# Estimates from a network trained on simulations for materials that may not exist

At the ML-r2SCAN+rVV10 level, a two-layer RhS2 slab (remark: this method failed a lab check) shows a work of separation of 0.611 J/m².

According to ML-r2SCAN+rVV10, bilayer CrSe2Cl2 (remark: this method failed a lab check) has a work of separation of 0.232 J/m².

According to ML-r2SCAN+rVV10, bilayer MgCl2 (remark: this method failed a lab check) has a work of separation of 0.168 J/m².

At the ML-r2SCAN+rVV10 level, a two-layer TaCoTe3 slab (remark: this method failed a lab check) shows a work of separation of 0.339 J/m².

According to ML-r2SCAN+rVV10, a two-layer AgScP2Se6 slab (remark: this method failed a lab check) has a work of separation of 0.255 J/m².

At the ML-r2SCAN+rVV10 level, a two-layer AgAlP2Se6 slab (remark: this method failed a lab check) shows a work of separation of 0.257 J/m².

According to ML-r2SCAN+rVV10, bilayer WLi2S4 (remark: this method failed a lab check) has a work of separation of 0.183 J/m².

According to ML-r2SCAN+rVV10, a two-layer SnTe2 slab (remark: this method failed a lab check) has a work of separation of 0.323 J/m².

According to ML-r2SCAN+rVV10, a two-layer CrO2F2 slab (remark: this method failed a lab check) has a work of separation of 0.248 J/m².

At the ML-r2SCAN+rVV10 level, bilayer BiBr3 (remark: this method failed a lab check) shows a work of separation of 0.179 J/m².

At the ML-r2SCAN+rVV10 level, a two-layer GaAs slab (remark: this method failed a lab check) shows a work of separation of 0.336 J/m².

According to ML-r2SCAN+rVV10, a two-layer SnI2O4 slab (remark: this method failed a lab check) has a work of separation of 0.484 J/m².

According to ML-r2SCAN+rVV10, a two-layer ZrPHO3 slab (remark: this method failed a lab check) has a work of separation of 0.343 J/m².

According to ML-r2SCAN+rVV10, a two-layer CuTe2Br slab (remark: this method failed a lab check) has a work of separation of 0.314 J/m².

According to ML-r2SCAN+rVV10, a two-layer OsF4 slab (remark: this method failed a lab check) has a work of separation of 0.327 J/m².

According to ML-r2SCAN+rVV10, a two-layer Zr3Cl2 slab (remark: this method failed a lab check) has a work of separation of 0.324 J/m².

According to ML-r2SCAN+rVV10, a two-layer SbS2O5(OH) slab (remark: this method failed a lab check) has a work of separation of 0.300 J/m².

At the ML-r2SCAN+rVV10 level, a two-layer LaCl3 slab (remark: this method failed a lab check) shows a work of separation of 0.312 J/m².

According to ML-r2SCAN+rVV10, a two-layer As2Te2S slab (remark: this method failed a lab check) has a work of separation of 0.326 J/m².

At the ML-r2SCAN+rVV10 level, bilayer Ca3Fe2O5Br2 (remark: this method failed a lab check) shows a work of separation of 0.300 J/m².

At the ML-r2SCAN+rVV10 level, a two-layer InSiSe3 slab (remark: this method failed a lab check) shows a work of separation of 0.251 J/m².

According to ML-r2SCAN+rVV10, a two-layer CaPS3 slab (remark: this method failed a lab check) has a work of separation of 0.203 J/m².

According to ML-r2SCAN+rVV10, a two-layer ZnTeO3(H2O) slab (remark: this method failed a lab check) has a work of separation of 0.382 J/m².

According to ML-r2SCAN+rVV10, a two-layer SO2 slab (remark: this method failed a lab check) has a work of separation of 0.193 J/m².

According to ML-r2SCAN+rVV10, bilayer TiNbTe4 (remark: this method failed a lab check) has a work of separation of 0.371 J/m².

At the ML-r2SCAN+rVV10 level, bilayer Ca3Cu2O4Br2 (remark: this method failed a lab check) shows a work of separation of 0.301 J/m².

At the ML-r2SCAN+rVV10 level, bilayer TaScS4 (remark: this method failed a lab check) shows a work of separation of 0.282 J/m².

According to ML-r2SCAN+rVV10, a two-layer LiInBr4O12 slab (remark: this method failed a lab check) has a work of separation of 0.510 J/m².

At the ML-r2SCAN+rVV10 level, a two-layer Al2Ge2O5(OH)4 slab (remark: this method failed a lab check) shows a work of separation of 0.402 J/m².

According to ML-r2SCAN+rVV10, a two-layer CaI2 slab (remark: this method failed a lab check) has a work of separation of 0.163 J/m².

At the ML-r2SCAN+rVV10 level, a two-layer HfTe3 slab (remark: this method failed a lab check) shows a work of separation of 0.381 J/m².

At the ML-r2SCAN+rVV10 level, a two-layer Zr5P2Te4 slab (remark: this method failed a lab check) shows a work of separation of 0.381 J/m².